Output of a DFT surrogate for possibly hypothetical materials (not simulated directly).

ML-r2SCAN meta-GGA predicts that NaTaW3O12 in P-1 (at 300 K) has a heat capacity weighted anharmonic linewidth percent of frequency of 3.01. ML-r2SCAN meta-GGA gives orthorhombic Ru₂Sr₃Ge₇ in Cmmm, orthorhombic a reflectance (450 nm) of 45.9 %. ML-r²SCAN+U predicts that Fe5Ta(PO4)6 in P1 has a Debye temperature of 505 K. ML-r²SCAN shifted to the HSE06 gap gives orthorhombic RaK₂S₂ in Pbam, orthorhombic a birefringence at long wavelengths of 0.0241.